| Compound | Symmetry | Method | Result |
|---|---|---|---|
| Rh$_3$Al | No. 221 | ML-r2SCAN, from the Fermi surface | mean plasma frequency 5.69 eV |
| LiZr$_2$TaN$_4$ | No. 123 | ML-DFT (r2SCAN) | plasma energy in r2SCAN 6.14 eV |
| Sc5RhRu9 | I4mm | ML-DFT (r2SCAN) | plasma energy in r2SCAN 3.45 eV |
| FeNiGaAl | No. 47 | ML-DFT (r2SCAN) | plasma frequency 3.17 eV |